Estimates from a network trained on simulations for known or invented materials (not simulated directly).

* monoclinic Be$_2$Sn$_2$AsP$_3$ [C2, no. 5], Rh$_\text{i}$ defect: an ML model of the study of a defect (r2SCAN, against HSE06's band edges) (remark: further charges may be stable) mid-gap defect formation energy in the most favourable chemical-potential limit 2.99 eV
* orthorhombic TlTaS$_3$ [Pnma, no. 62], Br$_\text{i}$ defect, in the growth that favours it most: ML-r2SCAN with HSE06 band edges (remark: further charges may be stable) defect formation energy E^f for a mid-gap Fermi level 1.22 eV